formula & theory & remark & formation energy relative to the pure elements [eV/atom] \\
\hline
non-crystalline Ga$_{0.69}$Si$_{0.26}$Sn$_{0.05}$O$_{1.655}$ & ML-r2SCAN+rVV10 & a learned potential made the glass & -2.24 \\
non-crystalline Ge$_{16}$In$_{29}$Se$_{55}$ & ML-r2SCAN+rVV10 & a learned potential made the glass & -0.41 \\
non-crystalline Sn$_{0.71}$Hf$_{0.17}$Zr$_{0.06}$Zn$_{0.06}$O$_{1.94}$ & ML-r2SCAN+rVV10 & a learned potential made the glass & -2.18 \\
amorphous Ta79Bi12Al5W4 oxide & ML-r2SCAN+rVV10 & a learned potential made the glass & -2.87 \\
amorphous Si51Ca33B16 oxide & ML-r2SCAN+rVV10 & a learned potential made the glass & -3.05 \\
non-crystalline In$_{0.85}$Ga$_{0.08}$W$_{0.07}$O$_{1.605}$ & ML-r2SCAN+rVV10 & a learned potential made the glass & -1.85 \\
amorphous Hf57Si24Al19 oxide & ML-r2SCAN+rVV10 & a learned potential made the glass & -3.43 \\
non-crystalline Si$_{0.5}$Al$_{0.29}$Y$_{0.21}$O$_x$N$_y$ (N/(N+O) = 0.16) & ML-r2SCAN+rVV10 & a learned potential made the glass & -2.90 \\
amorphous As79Zn14Hf7 oxide & ML-r2SCAN+rVV10 & a learned potential made the glass & -1.69 \\
non-crystalline Sn$_{0.8}$Ge$_{0.16}$In$_{0.04}$O$_{1.98}$ & ML-r2SCAN+rVV10 & a learned potential made the glass & -1.71 \\
amorphous Sb25Zn30Te45 & ML-r2SCAN+rVV10 & a learned potential made the glass & -0.20 \\
non-crystalline Sn$_{0.63}$Zn$_{0.23}$Al$_{0.14}$O$_{1.7}$ & ML-r2SCAN+rVV10 & a learned potential made the glass & -1.90 \\
a-B$_9$Ni$_{69}$Ti$_{22}$ & ML-r2SCAN meta-GGA & a learned potential made the glass & -0.27 \\
non-crystalline Si$_{0.53}$Bi$_{0.38}$Ti$_{0.09}$O$_{1.81}$ & ML-r2SCAN+rVV10 & a learned potential made the glass & -2.45 \\
non-crystalline N$_{47}$W$_{53}$ (density 2.624 g/cm³) & ML-r2SCAN+rVV10 & a learned potential made the glass & -0.04 \\
amorphous Si53W47 at 2.671 g/cm³ & ML-r2SCAN+rVV10 & a learned potential made the glass & 0.30 \\
non-crystalline Ti$_{0.47}$La$_{0.35}$Ge$_{0.18}$O$_{1.825}$ & ML-r2SCAN+rVV10 & a learned potential made the glass & -3.23 \\
non-crystalline S$_{56}$Sb$_{20}$Si$_{24}$ & ML-r2SCAN+rVV10 & a learned potential made the glass & -0.48 \\
non-crystalline Se$_{37}$W$_{63}$ & ML-r2SCAN+rVV10 & a learned potential made the glass & 0.06 \\
non-crystalline Ge$_{20}$S$_{51}$Sb$_{29}$ & ML-r2SCAN+rVV10 & a learned potential made the glass & -0.17 \\
amorphous As17Te75Se8 & ML-r2SCAN+rVV10 & a learned potential made the glass & 0.12 \\
non-crystalline Ti$_{0.87}$Hf$_{0.13}$O$_2$ & ML-r2SCAN+rVV10 & a learned potential made the glass & -3.36 \\
a-Co$_{86}$Hf$_8$Zr$_6$ & ML-r2SCAN meta-GGA & a learned potential made the glass & -0.01 \\
non-crystalline Hf$_{0.6}$Ba$_{0.36}$Sc$_{0.04}$O$_{1.62}$ & ML-r2SCAN+rVV10 & a learned potential made the glass & -3.58 \\
non-crystalline Si$_{0.51}$Al$_{0.38}$B$_{0.11}$O$_x$N$_y$ (N/(N+O) = 0.6) & ML-r2SCAN+rVV10 & a learned potential made the glass & -1.83 \\
non-crystalline B$_{24}$C$_{76}$ (density 3.020 g/cm³) & ML-r2SCAN+rVV10 & a learned potential made the glass & 0.55 \\
amorphous Se38In23B21Zn18 oxide & ML-r2SCAN+rVV10 & a learned potential made the glass & -1.68 \\
non-crystalline Fe$_{58}$S$_{18}$Zn$_{24}$ & ML-r2SCAN+rVV10 & a learned potential made the glass & -0.08 \\
non-crystalline N$_7$W$_{93}$ & ML-r2SCAN meta-GGA & a learned potential made the glass & 0.34 \\
a-B$_{31}$W$_{54}$Y$_{15}$ & ML-r2SCAN meta-GGA & a learned potential made the glass & 0.11 \\
non-crystalline Ta$_{0.75}$W$_{0.2}$B$_{0.05}$O$_{2.55}$ & ML-r2SCAN+rVV10 & a learned potential made the glass & -2.82 \\
non-crystalline Hf$_{0.82}$Ti$_{0.18}$O$_2$ & ML-r2SCAN+rVV10 & a learned potential made the glass & -3.67 \\